Machine-learning estimates, not calculations

Task: estimate the estimated r2SCAN+rVV10 result for a MgPd(110) (Pm-3m)/HfSe3(001) (P2_1/m) junction (remark: this method failed a lab check: work of separation).
Answer: ideal work of separation 1.1 J m-2

Q: What does estimated r2SCAN+rVV10 give for Im-3m Na(110) on Pnma YCuS2(100) (remark: this method failed a lab check: work of separation)?
A: The ideal work of separation is 0.7 J m-2.

Q: What does estimated r2SCAN+rVV10 give for a Mo2B(101) (I4/mcm)/Rh(111) (Fm-3m) junction?
A: The ideal work of separation is 5.2 J m-2.

Task: estimate the estimated r2SCAN+rVV10 result for I4/mmm TaNi2(110) on F-43m AlP(110) (remark: this method failed a lab check: work of separation).
Answer: ideal work of separation 2.6 J m-2

Task: estimate the estimated r2SCAN+rVV10 result for a NdMg2(100) (Fd-3m)/TiNiSn(110) (F-43m) junction (remark: this method failed a lab check: work of separation).
Answer: ideal work of separation 2.6 J m-2

Task: estimate the estimated r2SCAN+rVV10 result for a ZrB2(0001) (P6/mmm)/BeS(110) (F-43m) junction (remark: this method failed a lab check: work of separation).
Answer: ideal work of separation 2.2 J m-2

Q: What does estimated r2SCAN+rVV10 give for a B6O(01-12) (R-3m)/TlF(100) (Pbcm) junction?
A: The ideal work of separation is 1 J m-2.

Q: What does estimated r2SCAN+rVV10 give for a TiRu(110) (Pm-3m)/V3Si(110) (Pm-3n) junction?
A: The ideal work of separation is 4.5 J m-2.

Q: What does estimated r2SCAN+rVV10 give for Fm-3m Pb(111) on Cmcm TiSi2(010)?
A: The ideal work of separation is 1.8 J m-2.

Q: What does estimated r2SCAN+rVV10 give for a Bi2Ru2O7(111) (Fd-3m)/V3B4(112) (Immm) junction?
A: The ideal work of separation is 2.9 J m-2.

Q: What does estimated r2SCAN+rVV10 give for I41md TaAs(103) on P21/c BaO2H2(001) (remark: this method failed a lab check: work of separation)?
A: The ideal work of separation is 0.6 J m-2.

Task: estimate the estimated r2SCAN+rVV10 result for a TaN(10-11) (P-62m)/Ni3Sn4(100) (C2/m) junction.
Answer: ideal work of separation 2.6 J m-2

Q: What does estimated r2SCAN+rVV10 give for a W(111) (Im-3m)/ZnSb(001) (Pbca) junction (remark: this method failed a lab check: work of separation)?
A: The ideal work of separation is 2.7 J m-2.

Task: estimate the estimated r2SCAN+rVV10 result for a Co2MnSi(110) (Fm-3m)/Na2HgO2(001) (I4/mmm) junction (remark: this method failed a lab check: work of separation).
Answer: ideal work of separation 0.6 J m-2

Task: estimate the estimated r2SCAN+rVV10 result for CoAl(110) deposited on HfO2(101) (tetragonal zirconia structure) (remark: this method failed a lab check: a work of adhesion's change between two substrates).
Answer: ideal work of separation 1.3 J m-2

Task: estimate the estimated r2SCAN+rVV10 result for a Sr2TiO4(001) (I4/mmm)/Si(111) (Fd-3m) junction.
Answer: ideal work of separation 1.6 J m-2

Q: What does estimated r2SCAN+rVV10 give for a Cu2SnTe3(101) (Imm2)/Si3N4(0001) (P6_3/m) junction (remark: this method failed a lab check: work of separation)?
A: The ideal work of separation is 1.3 J m-2.

Task: estimate the estimated r2SCAN+rVV10 result for P-3m1 TiSe2(0001) on P63/mmc Ti(0001).
Answer: ideal work of separation 2.7 J m-2

Task: estimate the estimated r2SCAN+rVV10 result for an AuSn(10-10) (P6_3/mmc)/MgAl2C2(0001) (P-3m1) junction (remark: this method failed a lab check: work of separation).
Answer: ideal work of separation 1 J m-2

Q: What does estimated r2SCAN+rVV10 give for a KI(110) (Fm-3m)/Bi2TeO5(100) (Aem2) junction?
A: The ideal work of separation is 0.3 J m-2.

Task: estimate the estimated r2SCAN+rVV10 result for Pbcn MgTe2O5(010) on P-3m1 SrZn2P2(0001).
Answer: ideal work of separation 0.7 J m-2

Q: What does estimated r2SCAN+rVV10 give for a Mo(110) (Im-3m)/Cu2CdGeTe4(001) (I-42m) junction (remark: this method failed a lab check: work of separation)?
A: The ideal work of separation is 2.6 J m-2.

Q: What does estimated r2SCAN+rVV10 give for Co(0001) deposited on B-terminated ZrB2(0001) (aluminium diboride structure) (remark: this method has passed no lab check, and failed one on pairs that react)?
A: The ideal work of separation is 5.3 J m-2.

Task: estimate the estimated r2SCAN+rVV10 result for a Zr3Te(110) (I-4)/ScGe(010) (Cmcm) junction.
Answer: ideal work of separation 2.9 J m-2